Machine-learning estimates, not calculations

[ML-predicted HSE06 hybrid DFT] monoclinic hafnium oxide (#14), pair made of a La-for-Hf substitution and a P-for-Hf substitution (remark: shallow levels aren't counted): (+1/0) thermodynamic transition level above the valence band edge = 0.83 eV